Output of a DFT surrogate for real and hypothetical materials (not first-principles results).

crystal	space group	functional	n (E ∥ c, λ = 589 nm)
SrAlIO6	P312	ML-r2SCAN shifted to the HSE06 gap	1.75
Ga<sub>4</sub>BaO<sub>7</sub>	Pmn2<sub>1</sub>, No. 31	ML-r2SCAN shifted to the HSE06 gap	1.79
AlGaMnTe<sub>4</sub>	I-4, No. 82	ML-r2SCAN+rVV10 shifted to the HSE06 gap	3.10
Ba<sub>8</sub>GaGeBi<sub>5</sub>	Pnma, No. 62	ML-r2SCAN+rVV10 shifted to the HSE06 gap	3.55
defect chalcopyrite Ga<sub>2</sub>MgSe<sub>4</sub>	-	ML-r2SCAN+rVV10 shifted to the HSE06 gap	2.58
VO<sub>5</sub>As	C2/c, No. 15	ML-r2SCAN+U shifted to the HSE06 gap	2.30
Np<sub>3</sub>AuS<sub>6</sub>	Cmc2<sub>1</sub>, No. 36	ML-r2SCAN shifted to the HSE06 gap	3.18
BaO	Pbcm, No. 57	ML-r2SCAN+rVV10 shifted to the HSE06 gap	2.00
HgSiS	P3m1, No. 156	ML-r2SCAN+rVV10 shifted to the HSE06 gap	3.35
ScSiTaO<sub>6</sub>	I4<sub>1</sub>/amd, No. 141	ML-r2SCAN shifted to the HSE06 gap	2.03
Nb<sub>2</sub>TaB<sub>3</sub>O<sub>12</sub>	I4<sub>1</sub>/amd, No. 141	ML-r2SCAN shifted to the HSE06 gap	2.26
Au<sub>2</sub>SnCl<sub>8</sub>	I422, No. 97	ML-r2SCAN+rVV10 shifted to the HSE06 gap	2.55
BeCaH<sub>4</sub>	Cmcm, No. 63	ML-r2SCAN shifted to the HSE06 gap	1.92
PdLiKCl<sub>6</sub>	C2, No. 5	ML-r2SCAN+rVV10 shifted to the HSE06 gap	2.15
CsMg(CO3)F	P-6m2	ML-r2SCAN shifted to the HSE06 gap+SOC	1.54
Hf<sub>2</sub>BiNdO<sub>7</sub>	Cc, No. 9	ML-r2SCAN shifted to the HSE06 gap	2.20
Mo<sub>5</sub>Mn<sub>3</sub>Er<sub>8</sub>O<sub>28</sub>	C2, No. 5	ML-r2SCAN+U shifted to the HSE06 gap	2.43
ZrK<sub>2</sub>I<sub>2</sub>Cl<sub>4</sub>	I4/mmm, No. 139	ML-r2SCAN+rVV10 shifted to the HSE06 gap	2.09
TiYF<sub>7</sub>	P2<sub>1</sub>/c, No. 14	ML-r2SCAN shifted to the HSE06 gap	1.56
YIBrF	P-1, No. 2	ML-r2SCAN shifted to the HSE06 gap+SOC	1.93
Ir<sub>3</sub>CoAc<sub>6</sub>F<sub>19</sub>	C2/c, No. 15	ML-r2SCAN+U shifted to the HSE06 gap	1.86
Be<sub>2</sub>Tl<sub>3</sub>KBr<sub>8</sub>	Cmc2<sub>1</sub>, No. 36	ML-r2SCAN+rVV10 shifted to the HSE06 gap	2.03
NpZnRbS<sub>3</sub>	Cmcm, No. 63	ML-r2SCAN+rVV10 shifted to the HSE06 gap	2.53
Th<sub>3</sub>Ni<sub>2</sub>O<sub>8</sub>	C2/m, No. 12	ML-r2SCAN shifted to the HSE06 gap	2.11